All values below are estimates from a machine-learned model of what the named method would give, not calculations or measurements. Some random noise has been added.

For the work of separation after relaxation for W(110) deposited over O at an areal density of 3.5 nm^-2 on La2SiO5(-101) (X1 oxyorthosilicate structure) (remark: this method failed a lab check: a work of adhesion's change between two substrates), the ML-r2SCAN+rVV10 value is 1.4 J/m2.
For the Pt(111)/rock salt-type VN(001) interface after the addition of H at a coverage of 2/3 ML (remark: this method has passed no lab check, and failed one on pairs that react), ML-r2SCAN+rVV10 gives the relaxed work of separation (impurity left on the energetically preferred surface) as 1.2 J/m2.
As for TiSi2(111) (C54 structure) coated with Ce(111), with 8.2e14 N atoms per square centimetre at the boundary (remark: this method has passed no lab check, and failed one on pairs that react), the interfacial work of separation (both surfaces relaxed, impurity retained by the one that binds it more strongly) with ML-r2SCAN+rVV10 comes out at 1.5 J/m2.
Property: relaxed work of adhesion; system: Rh(111) bonded to FeB-type TiSi(110) with C at 11.7 atoms per nm² in between (remark: this method has passed no lab check, and failed one on pairs that react); ML-r2SCAN+rVV10 value: 3.11 J/m2.
The ML-r2SCAN prediction for the interfacial work of separation of Zn(0001) bonded to ζ-Fe2N-type W2C(101) with O at a dose of 1.3e15 cm^-2 in between (remark: not checked against measurements) is about 0.40 J/m².
Applied to a layer of Pd(001) on a substrate of MoO2(100) (tugarinovite structure) with 1.10 ML of P sandwiched between them (remark: this method has passed no lab check, and failed one on pairs that react), ML-r2SCAN+rVV10 gives the work of separation as 0.99 J/m2.
Estimated relaxed work of adhesion for Rh(001) bonded to δ-MoN-type MoN(10-11) with 0.17 ML of F in between (remark: this method has passed no lab check, and failed one on pairs that react) (ML-r2SCAN+rVV10): 2.7 J/m².
In the case of a film of Au(111) on lithium niobate-type LiNbO3(11-20) with 0.36 ML of Cl at the interface (remark: not checked against measurements), the interfacial work of separation (both surfaces relaxed, impurity retained by the one that binds it more strongly) from ML-r2SCAN is about 0.2 J/m².
